Properties predicted by machine learning for real and hypothetical materials (not simulated directly):

BiRuTe in No. 14; ML-r²SCAN; G-modulus 68 GPa
SnCl₄ in No. 141, chlorine self-interstitial (Clᵢ), growth conditions giving the lowest defect formation energy; ML-r2SCAN+rVV10 with HSE06 band edges (remark: further charges may be stable); defect formation energy E^f for a mid-gap Fermi level 1.20 eV
W₂B on GaSb(100); ML-r²SCAN; specific interface energy γ_i 1.95 J m-2
BaSiO₃ in No. 166, nitrogen at the oxygen position (N_O); ML-HSE06 (remark: further charges may be stable); trap level E_t − E_v (0/-1) 1.67 eV
BiB in No. 11; ML-r²SCAN; intraband plasma frequency 5.61 eV
Ba₂ZnGe₂O₇ in No. 113, aluminum at the germanium position (Al_Ge); ML-HSE06 (remark: further charges may be stable); trap level E_t − E_v (0/-1) 1.21 eV
BiAs in No. 62; ML-HSE06; estimated E_g 0.00 eV
AgHg2AuSiSeS4 in P21, (001) surface; ML-r²SCAN; surface energy σ 0.19 J m-2
tetragonal V₅Si₃(100)/orthorhombic Ta₃N₅(001) interface; ML-r2SCAN+rVV10 (remark: this method failed a lab check); ideal work of separation 3.86 J m-2
Al7Se10 in R32; ML-HSE06; estimated E_g 3.20 eV
CuGe₂O₅ in No. 1; ML-r²SCAN; ε_s 6.9
BiVO₄ in No. 88, hydrogen at an interstitial site (Hᵢ); ML-r2SCAN with HSE06 band edges (remark: further charges may be stable); trap level E_t − E_v (+1/0) 2.25 eV
Pd₃H₂ in No. 167, interstitial palladium (Pdᵢ) diffusion, path: the easiest; ML-r2SCAN on a learned potential's paths; migration barrier E_m 0.45 eV
Cu₂AgZn₃ in No. 83; ML-r²SCAN; electron-phonon resistivity at 300 K 5.1 uOhm cm
KRb₂NaSn₂O₆ in No. 2; ML-r²SCAN; m_h 8.8 m_e
Rb₄SiO₄ in No. 15; ML-HSE06, on the structure from r2SCAN; HSE06 electronic dielectric constant 2.51
Nb₄In₂Ga₂HgTe₁₀ in No. 8; ML-r2SCAN+rVV10; intraband plasma frequency 1.16 eV
crystalline MoPd on amorphous HfO2; ML-r²SCAN (remark: a learned potential made the glass; this method failed a lab check); eWF 4.36 eV
1L GeSe in contact with Bi(0001); ML-r2SCAN+rVV10; work of adhesion W_adh for rigid separation 0.40 J m-2
AgZn₂AlS₄ in No. 121, lithium at the zinc position (Li_Zn); ML-r2SCAN with HSE06 band edges (remark: further charges may be stable); trap level E_t − E_v (0/-1) 0.44 eV
KAl₂ in No. 227; ML-PBEsol; electron-phonon resistivity at 300 K 15.5 uOhm cm
Fe2ZrZn in Fm-3m; ML-r²SCAN; intraband plasma frequency 4.22 eV
ordered CaTe₀.₈Se₀.₂ in No. 160; ML-r2SCAN+rVV10; estimated E_g 2.68 eV
(Nb₂O₅)₀.₄₆(SiO₂)₀.₅₄ glass; ML-r2SCAN+rVV10 (remark: a learned potential made the glass); E 59 GPa